Machine-learning estimates, not calculations

crystal	space group	case	theory	remark	result
4H-SiC	P63mc	manganese substituting for carbon next to the silicon vacancy	ML-predicted HSE06	shallow levels aren't counted	energy of the +1/0 transition above the valence band top 1.06 eV
monoclinic HfO2	-	first-neighbour pair formed by a single N interstitial and substitutional In on the Hf site	ML-estimated HSE06	shallow levels aren't counted	transition level below conduction band (0/-2) 2.8 eV
Si-I	-	N on Si's site next to interstitial Si	ML-HSE06	-	binding energy evaluated at the conduction band's bottom 3.77 eV
wurtzite AlN	P63mc	As_N-Si_Al complex	estimated HSE06	shallow levels aren't counted	ε(+2/+1) − E_V 0.59 eV
ZnTe	-	Lu(i) [+1], zinc-blende	surrogate r2SCAN	-	rate-limiting migration barrier 1.34 eV
GaN	P63mc	Br migration by the interstitial mechanism, wurtzite, charge +3	ML-r2SCAN	-	rate-limiting migration barrier 1.44 eV
zinc-blende GaAs	-	nearest-neighbor pair of sodium at a gallium site and carbon substituting for arsenic	ML-predicted HSE06	-	charge-neutral pair binding energy 0.5 eV
wurtzite ZnO	P63mc	As-on-O substitution adjacent to the In-on-Zn substitution	ML-predicted HSE06	-	pair binding energy for a Fermi level at the valence band's top -0.85 eV
alpha-quartz SiO2	P3221	complex of Cu at an interstitial site and I occupying one O site at nearest-neighbour separation	surrogate HSE06	shallow levels aren't counted	(0/-1) level measured from the valence band maximum 7.57 eV
ZnS	F-43m	Br_i carrying total charge +1, zinc-blende	estimated HSE06	-	migration barrier 0.66 eV
diamond (C)	-	nearest-neighbor pair of an O atom at an interstitial site and a Ni_C substitution	ML-HSE06	shallow levels aren't counted	0/-1 charge-state transition energy above the VBM 2.89 eV
bulk 2H-WSe2	-	Li substituting for W paired with a Mn atom at an interstitial site	ML-HSE06	-	binding energy (positive if they attract) (Li_W(-2) + Mn_i(+1) → Li_W–Mn_i(-1)) 3.26 eV
monoclinic ZrO2	-	nearest-neighbour pair of a single Cl atom replacing O and As at a site normally held by O	ML-estimated HSE06	-	binding energy for all-neutral constituents 3.04 eV
HfZrO4	Pc	one Ba atom in place of a host Zr atom with Sc occupying one Hf site as its nearest neighbour, an ordered alloy	ML-estimated HSE06	-	pair binding energy (Ba_Zr(-2) + Sc_Hf(-1) → Ba_Zr–Sc_Hf(-3)) -0.18 eV
h-BN	P63/mmc	I on N's site next to a vacancy of B	ML-predicted HSE06	-	neutral complex dissociation energy 9.29 eV
bixbyite In2O3	-	O vacancy beside a Ga atom occupying an In site	ML-predicted HSE06	-	complex binding energy for total charge +2 0.49 eV
GaP	F-43m	+2 state of Ca_int, zinc-blende	surrogate r2SCAN	-	migration energy 1.44 eV
zinc-blende ZnSe	F-43m	Ca atom occupying a Zn site paired with a Cl interstitial	surrogate HSE06	-	complex binding energy with E_F at the conduction band's bottom 0.34 eV
α-Ge	-	B_Ge substitutional defect in the first coordination shell of Mn occupying one Ge site	surrogate HSE06	-	binding energy when E_F lies at mid-gap 0.13 eV
rock-salt MgO	-	first-neighbour pair formed by interstitial Cl and C at an interstitial site	ML-HSE06	shallow levels aren't counted	E(0/-1) − E_VBM 4.41 eV
InGaAs2	P-4m2	interstitial W diffusion, ordered zinc-blende, charge +1	ML-r2SCAN	-	migration barrier 0.81 eV
fcc Ir	-	interstitial B	estimated r2SCAN	-	migration energy 1.35 eV
GaSb	F-43m	Sn migration by the interstitial mechanism, zinc-blende, charge 0	ML-estimated HSE06	-	hopping barrier for long-range diffusion 0.8 eV
rutile TiO2	-	nearest-neighbor pair of an extra, interstitial Ni atom and Sn at a Ti site	surrogate HSE06	shallow levels aren't counted	+1/0 level, VBM-referenced 2.74 eV